Surrogate-model predictions

crystal & method & remark & work of separation [J/m²] \\
\hline
Imma Ca3GeO(110) on Fm-3m Rb2PtCl6(111) & ML-predicted r2SCAN+rVV10 & - & 1.6 \\
Pt₂Si₃(10-10) on Ge(100) & ML-predicted r2SCAN+rVV10 & this method failed a lab check: work of separation & 1.9 \\
Pm-3m PdCu3(100) on Cmcm ZrSi2(010) & ML-predicted r2SCAN+rVV10 & - & 4.4 \\
Pd₄S(001) on Li₃P(0001) & ML-predicted r2SCAN+rVV10 & this method failed a lab check: work of separation & 2.1 \\
ScNiSb(110) on HfPdSn(110) & ML-predicted r2SCAN+rVV10 & - & 3.8 \\
cubic ZnS(110) on Cs₂O(10-14) & ML-predicted r2SCAN+rVV10 & - & 0.4 \\
Y(0001) deposited on matlockite-type LaOBr(001) & ML-predicted r2SCAN+rVV10 & this method failed a lab check: a work of adhesion's change between two substrates & 0.7 \\
Nb₅Se₄(100) on Co₂FeAl(111) & ML-predicted r2SCAN+rVV10 & - & 2.6 \\